Surrogate-model predictions for materials that may not exist (not first-principles results).

Compound & Space group & Functional & Volume-normalized absorption cross section of a small nanosphere in water (700–1350 nm) [μm²/μm³] \\
\hline
tetragonal CoLaRhSbZr & P4/nmm & ML-r²SCAN & 5.00 \\
rhombohedral Ga$_2$Pt$_3$Sc$_2$ & R$\bar{3}$m & ML-r²SCAN & 4.94 \\
cubic Ir$_2$TiV & Fm$\bar{3}$m & ML-r²SCAN & 3.78 \\
cubic Al$_7$Fe$_{11}$IMg$_2$ & Im$\bar{3}$m & ML-r²SCAN & 6.21 \\
trigonal Ba$_3$Cu$_4$Pd$_{18}$Pt$_8$ & P$\bar{3}$ & ML-r²SCAN & 4.38 \\
rhombohedral Al$_2$Li$_3$ & R$\bar{3}$m & ML-r²SCAN & 8.59 \\
trigonal HfSi$_5$Ta$_5$ & P3m1 & ML-r²SCAN & 4.70 \\
monoclinic Ir$_3$PdZr$_4$ & Pm & ML-r²SCAN & 5.52 \\
Ba2Co2Ga2B & C2/m & ML-r²SCAN & 7.01 \\
hexagonal Au$_2$In$_3$PdY$_3$ & P$\bar{6}$2m & ML-r²SCAN & 4.66 \\
monoclinic InNb$_7$Si$_3$Ta$_3$Tc$_3$ & P2$_1$/m & ML-r²SCAN & 3.60 \\
orthorhombic GaRhTa & Pnma & ML-r²SCAN & 4.18 \\